# ML estimates for real and hypothetical materials

When monoclinic La2Zn5Ga3Cu6Ni7 (C2, No. 5) is calculated with ML-r²SCAN, the spin polarization of the density of states at the Fermi level is -3 %.
We ran ML-r2SCAN shifted to the HSE06 gap on NaGd4AuO8 (Cccm) and found that its Abbe number is 30.5.
We ran ML-r²SCAN on orthorhombic Dy3NSe3 (Pnma, No. 62) and found that its transverse wave speed cT is 2.07 km/s.
We ran ML-r2SCAN+rVV10 and r2SCAN on monoclinic Ba5Sr5Mg2S12 (C2, No. 5) and found that its polaron mass for holes is 1.94 mₑ.
When hexagonal Sc3Cu4Si2 (P-62m, No. 189) is calculated with ML-r²SCAN, the visible light transmission (VLT) through a 10 nm film is 24.1 %.
When tetragonal Ti10V7As7O27 (P4/mbm, No. 127) is calculated with ML-r²SCAN, the θCW is -344 K.
We ran ML-r²SCAN on Ba3Cu2Tl3 (Cmcm) and found that its calculated density is 7.46 g cm⁻³.
We ran ML-r2SCAN+U on triclinic Zr9TiS20 (P1, No. 1) and found that its second-order elastic constant C13 is 26 GPa.
When monoclinic Ni2CoSiO5 (C2/m, No. 12) is calculated with ML-r2SCAN+U, the specific heat cv at 298 K is 0.571 kJ/(kg K).
We ran ML-r²SCAN on rhombohedral Mn2Au4AlSn (R-3m, No. 166) and found that its lowest energy among non-FM spin configurations, referenced to FM is -1 meV per magnetic atom.
We ran ML-r2SCAN+U shifted to the HSE06 gap on tetragonal Ac2MoO6 (I4_1/acd, No. 142) and found that its refractive index n in the crystallographic c direction at λ = 589 nm is 2.10.
When monoclinic Sr2Au2Zn3 (C2/m, No. 12) is calculated with ML-r²SCAN, the interband ε2 averaged over 800–2500 nm is 38.4.
We ran ML-r²SCAN on triclinic Na3CaLaZn (P1, No. 1) and found that its lowest plasmon energy is 8.7 eV.
When orthorhombic Y6AlIn4Pt2Rh2 (Pmc2_1, No. 26) is calculated with ML-r²SCAN, the highest plasma frequency ωp in any direction is 4.28 eV.
We ran ML-r2SCAN+rVV10 on orthorhombic SrNiSn4 (Cmcm, No. 63) and found that its worst-axis ρ0λ is 19.7 ×10⁻¹⁶ Ω m².
When tetragonal CaNi4Ir2 (I4/mmm, No. 139) is calculated with ML-r²SCAN, the atomization energy per atom is 5.12 eV per atom.